Surrogate-model predictions for materials that may not exist (not simulated directly)

C_{i} in C3H6O2 (#62) was studied in ML-r²SCAN with HSE06 band edges (remark: further charges may be stable), where its transition level ε(+/0) measured from the VBM equals 2.65 eV. Co_{Al} in Sr3Al2As4 (#15) was studied in ML-r²SCAN+rVV10 with HSE06 band edges (remark: further charges may be stable), where its transition level ε(+/0) measured from the VBM equals 0.08 eV. Within ML-HSE06, Hg on Ge's site in PbGe15O32 (C2) (remark: further charges may be stable) is found to have a transition level ε(+/0) measured from the VBM of 0.64 eV. Within ML-HSE06, Ti_{Ga} in MnGaAlS4 (#156) (remark: further charges may be stable) is found to have a transition level ε(+/0) measured from the VBM of 0.43 eV. Within ML-HSE06, F on O's site in Ge(SO3)2 (P21/c) (remark: further charges may be stable) is found to have a transition level ε(+/0) measured from the VBM of 2.49 eV. Within ML-DD-RSH-CAM, Ga_{Te} in Cd4TeSe2S (#121) (remark: further charges may be stable) is found to have a transition level ε(+/0) measured from the VBM of 1.56 eV. Mg_{Cu} in CuHg2GaSe4 (#82) was studied in ML-r²SCAN+rVV10 with HSE06 band edges (remark: further charges may be stable), where its transition level ε(+/0) measured from the VBM equals 0.47 eV. Sb on Ge's site in HfGeO4 (R32) was studied in ML-HSE06 (remark: further charges may be stable), where its transition level ε(+/0) measured from the VBM equals 4.16 eV. Within ML-r²SCAN with HSE06 band edges, O_{S} in CaMg4S5 (#12) (remark: further charges may be stable) is found to have a transition level ε(+/0) measured from the VBM of 0.11 eV. V_{Si} in YSiSe3 (#14) was studied in ML-r²SCAN with HSE06 band edges (remark: further charges may be stable), where its transition level ε(+/0) measured from the VBM equals 0.49 eV. Within ML-DD-RSH-CAM, V_{N} in TiGe2N4 (#166) (remark: further charges may be stable) is found to have a transition level ε(+/0) measured from the VBM of 2.13 eV. Within ML-r²SCAN with HSE06 band edges, Si on Ga's site in InGa3P4 (P-43m) (remark: further charges may be stable) is found to have a transition level ε(+/0) measured from the VBM of 2.06 eV. Vanadium replacing U in LiPaUO6 (#70) was studied in ML-DD-RSH-CAM (remark: further charges may be stable), where its transition level ε(+/0) measured from the VBM equals 1.99 eV. Br on O's site in CaHf2·6H2O (P321) was studied in ML-r²SCAN+rVV10 with HSE06 band edges (remark: further charges may be stable), where its transition level ε(+/0) measured from the VBM equals 2.80 eV. Within ML-r²SCAN with HSE06 band edges, Al on Mg's site in MgTiO3 (I41/amd) (remark: further charges may be stable) is found to have a transition level ε(+/0) measured from the VBM of 4.04 eV. Within ML-r²SCAN with HSE06 band edges, Si_{Al} in α-ZnAl2S4 (remark: further charges may be stable) is found to have a transition level ε(+/0) measured from the VBM of 2.65 eV. Within ML-DD-RSH-CAM, B_{S} in CaS (#225) (remark: further charges may be stable) is found to have a transition level ε(+/0) measured from the VBM of 1.66 eV. Nd on Cd's site in MgCd3Te4 (I-42m) was studied in ML-HSE06 (remark: further charges may be stable; 4f levels left out), where its transition level ε(+/0) measured from the VBM equals 1.99 eV. Within ML-HSE06, Ge_{Ga} in AgGa3As2Se2 (#115) (remark: further charges may be stable) is found to have a transition level ε(+/0) measured from the VBM of 0.96 eV. F_{O} in LaOF (#129) was studied in ML-r²SCAN+rVV10 with HSE06 band edges (remark: further charges may be stable), where its transition level ε(+/0) measured from the VBM equals 5.47 eV. Within ML-r²SCAN+rVV10 with HSE06 band edges, S_{As} in GeSi2As3 (#12) (remark: further charges may be stable) is found to have a transition level ε(+/0) measured from the VBM of 1.12 eV. Pt_{i} in SrMg2F6 (#62) was studied in ML-r²SCAN with HSE06 band edges (remark: further charges may be stable), where its transition level ε(+/0) measured from the VBM equals 5.22 eV. H_{i} in SrVO2(SeO3)F (#61) was studied in ML-HSE06 (remark: further charges may be stable), where its transition level ε(+/0) measured from the VBM equals 2.35 eV. Within ML-HSE06, V_{Li} in LiMg4GaF12 (#109) (remark: further charges may be stable) is found to have a transition level ε(+/0) measured from the VBM of 0.38 eV.